Machine-learning estimates, not calculations

[surrogate r2SCAN+rVV10] cubic germanium (110) with a rhombohedral nickel subsulfide (01-12) overlayer (remark: this method failed a lab check: work of separation): work of separation = 2.42 J/m^2